Surrogate-model predictions

At the estimated r²SCAN+rVV10 level, the Pt (001)/BeO (112̄0) interface (remark: this method failed a lab check: a work of adhesion's change between two substrates) shows a work of separation of 0.82 J m⁻². At the estimated r²SCAN+rVV10 level, P4/mmm NbIr(101) on Fd-3m MgAl2O4(111) (remark: this method failed a lab check: work of separation) shows a work of separation of 3.05 J m⁻². According to estimated r²SCAN+rVV10, AlAs (110) (F4̄3m) deposited on CaMg₂As₂ (101̄1) (P3̄m1) has a work of separation of 0.52 J m⁻². According to estimated r²SCAN+rVV10, Fe (100) (Im3̄m) deposited on SnF₄ (001) (I4/mmm) (remark: this method failed a lab check: work of separation) has a work of separation of 0.49 J m⁻².